Surrogate-model predictions for real and hypothetical materials.

When Cs2NbClBr5 (space group I4mm) is calculated with ML-r2SCAN+rVV10, the m_e* is 2.29 m0.
When Ba6Na3Cr3S4O13 (space group P213) is calculated with ML-r2SCAN+U, the m_e* is 25.0 m0.
We ran ML-r2SCAN on CdTi(BO3)2 (space group R-3) and found that its m_e* is 4.9 m0.
When CdRuTeO6 (space group P-31c) is calculated with ML-r2SCAN, the m_e* is 7.2 m0.
When La2TiScS6 (space group P21/m) is calculated with ML-r2SCAN, the m_e* is 1.65 m0.
We ran ML-r2SCAN on Rb6NaSrGaHg3F18 (space group P212121) and found that its m_e* is 0.77 m0.
We ran ML-r2SCAN on WSi15F64 (space group P-43m) and found that its m_e* is 22.8 m0.
We ran ML-r2SCAN+rVV10 on C24H18N6 (space group P-1) and found that its m_e* is 3.4 m0.